formula & method & remark & result \\
\hline
Ga0.875In0.125As/ZnSe heterojunction, (001) orientation, at the in-plane lattice constant of In0.5Al0.5P & ML-HSE06+SOC & this method failed a lab check & conduction band offset of the second layer with respect to the first layer 0.29 eV \\
melt-quenched amorphous As54Si5Se41 & ML-r2SCAN+rVV10 & a learned potential made the glass & mass density (ρ) 4.34 g/cm³ \\